These calculated values have been blurred a little, so none is exact

sapphire (Al2O3), defect pair of substitutional Mg on the Al site and a vacancy on the Al sublattice / approximate HSE06 (remark: Mg_Al–v_Al(+1) can rearrange into a lower defect; the host may rearrange around Mg_Al–v_Al(+1); Mg_Al–v_Al(0) can rearrange into a lower defect; Mg_Al–v_Al can rearrange into a lower defect) / (1+/0) donor level above the valence band: 1.19 eV
2H-WS2 in #194, defect pair of substitutional Re on the W site and a vacancy on the S sublattice / approximate HSE06 (remark: the donor level of Re_W is probably too deep) / binding energy for Re_W^0 + V_S^1- -> (Re_W–V_S)^1- (energy cost of separating the pair): 1.41 eV